- Sb₄As₃ (space group R3̄m): ML-r2SCAN ρ(300 K) 42.3 uOhm cm
- La2Zr8ScMn2Fe (space group R-3m): ML-r2SCAN estimated energy band gap 0.00 eV
- β-Ga₂O₃(2̄01) with a ZrNi₂Si₂ overlayer: ML-r2SCAN with HSE06 band edges (remark: this method failed a lab check) φBn -0.20 eV
- monolayer ZrS3 on Sn(100): ML-r2SCAN+rVV10 rigid work of separation 0.36 J m⁻²